1. TiIr/InGaP2(001) stack: ML-r²SCAN with HSE06 band edges (remark: this method failed a lab check) hole barrier 1.06 eV
2. rhodium germanide/gallium nitride (000-1) stack: ML-r²SCAN with HSE06 band edges (remark: this method failed a lab check) hole barrier 2.01 eV
3. ScCu2Ga/AlGaAs2(001) stack: ML-r²SCAN with HSE06 band edges (remark: this method failed a lab check) hole barrier 1.17 eV
4. Y2Au/zinc sulfide (110) stack: ML-r²SCAN with HSE06 band edges (remark: this method failed a lab check) hole barrier 2.50 eV
5. TaIr3/aluminum nitride (0001) stack: ML-r²SCAN with HSE06 band edges (remark: this method failed a lab check) hole barrier 2.34 eV
6. ScPd2Ga/aluminum nitride (000-1) stack: ML-r²SCAN with HSE06 band edges (remark: this method failed a lab check) hole barrier 3.55 eV
7. tantalum nitride/AlGaN2(10-10) stack: ML-r²SCAN with HSE06 band edges (remark: this method failed a lab check) hole barrier 2.64 eV
8. scandium/zinc oxide (0001) stack: ML-r²SCAN with HSE06 band edges (remark: this method failed a lab check) hole barrier 2.74 eV
9. Mo8P5 on ZnS(001): ML-r²SCAN with HSE06 band edges (remark: this method failed a lab check) hole barrier 2.00 eV
10. VCo2Ga on SiGe(001): ML-r²SCAN with HSE06 band edges (remark: this method failed a lab check) hole barrier 0.40 eV
11. HfNi2Si2/indium phosphide (110) stack: ML-r²SCAN with HSE06 band edges (remark: this method failed a lab check) hole barrier 1.02 eV
12. WZr/CdZnTe2(110) stack: ML-r²SCAN with HSE06 band edges (remark: this method failed a lab check) hole barrier 1.10 eV
13. Hf5Sn3/gallium nitride (000-1) stack: ML-r²SCAN with HSE06 band edges (remark: this method failed a lab check) hole barrier 2.31 eV
14. HfOs on GaAs(001): ML-r²SCAN with HSE06 band edges (remark: this method failed a lab check) hole barrier 0.74 eV
15. ScAu/O-terminated diamond(001) stack: ML-r²SCAN with HSE06 band edges (remark: this method failed a lab check) hole barrier 1.74 eV
16. Ni3Sn4/Cd2SeTe(001) stack: ML-r²SCAN with HSE06 band edges (remark: this method failed a lab check) hole barrier 0.95 eV